Properties predicted by machine learning (not calculations).

ML-r²SCAN run on monoclinic Ba3 N6 Si2 Sr2 (space group C2/c, No. 15) finished: strongest infrared line's intensity = 2344 km/mol